Estimated by a model fitted to DFT

Crystal	Functional	Remark	Work of separation W_sep [J m⁻²]
film of B2 TiRe(110) on tetragonal CsAuCl3(112)	surrogate r²SCAN+rVV10	this method failed a lab check: work of separation	2.7